Estimates, from a fitted model

ML-estimated lattice thermal conductivity [W/m·K]:
S4Sb4V = 1.14
LuPPt = 5.2
AlCa3Sb3 = 1.44
CuIn0.8Al0.2Te2 (I-42d, No. 122) = 3.70
Cu0.25Ag0.75InTe2 = 1.37
TbHf9AgGe5 = 4.53
HoSiTe3 = 1.57
As2Ba2SbYZn = 1.01